Ti5Co6Ni in Immm by ML-r²SCAN -> minimum Drude plasma frequency over polarization directions 2.2 eV
Sr<sub>2</sub>La<sub>3</sub>Y<sub>7</sub>Cu<sub>3</sub>Sb<sub>4</sub>Pd in Amm2 by ML-r²SCAN -> minimum Drude plasma frequency over polarization directions 1.2 eV